Estimates, from a fitted model

For each compound: ML-estimated heat conductivity [W/mK]; ML-estimated highest phonon frequency ω_max [cm⁻¹]; ML-estimated fusion temperature [K]; ML-estimated Young's modulus [GPa]; ML-estimated linear coefficient of thermal expansion [ppm/K]
La0.1Y0.9FeAsO: 3.3, 499, 1828, 120, 13.4
Cr2CdSeO6: 2.5, 819, 1467, 100, 10.1
BaNiTe2: 1.0, 207, 1359, 47, 18.4
CdCo2Se4: 2.3, 276, 1226, 80, 10.7
TiC0.9212B0.0588: 36, 704, 3034, 450, 8.3
GdCuSb3: 10, 190, 1176, 76, 14.2
Pb0.96Sn0.04Se: 1.5, 43.9, 1313, 67, 19.6
LiYbS2: 2.7, 312, 1667, 80, 16.8
Zn0.89Be0.11Se (F-43m): 5.2, 430, 1623, 79, 8.4
Ba0.88Sr0.12F2: 3.4, 300, 1497, 67, 21.0
Na3KSe2: 2.6, 184, 1170, 34, 31.4
Cs6CoTe4: 0.55, 177, 967, 16, 30.4
GaSeF7: 1.5, 736, 477, 31, 28.4
Ce2Cu2Mg0.95Mn0.05: 6.3, 215, 880, 49, 15.8
Ti3Si2: 19, 465, 2410, 250, 10.1
KFe3Br7: 0.9, 259, 785, 20, 25.9
Se0.3S0.7F6: 1.1, 1161, 152, 9, 34.6
CaInCl3: 0.9, 274, 675, 24, 25.0
K3RbSn6Cl16: 0.56, 249, 556, 21, 32.0
Ba3MoBr2O5: 1.3, 880, 1457, 47, 17.5
Fe1.94Mg0.06SiO4: 3.0, 953, 1613, 140, 8.4
CaFeAs: 3.6, 274, 1552, 90, 16.5
Eu5Cu2Sb6: 2.5, 173, 1359, 61, 16.4
InAsO4: 11, 960, 1523, 120, 6.2